Estimates from a network trained on simulations for known or invented materials (not simulated directly):

At the ML-r2SCAN+rVV10 level, the (0001) surface of Zr2GeI2 (space group P-3m1) shows a surface energy of 0.15 J/m^2.